Estimated by a model fitted to DFT

Crystal, Method, Remark, Separation work [J/m^2]
Bi₂O₂Se(112) (I4/mmm) covered by RhSi(111) (P2₁3), ML-r²SCAN+rVV10, this method failed a lab check: work of separation, 1.7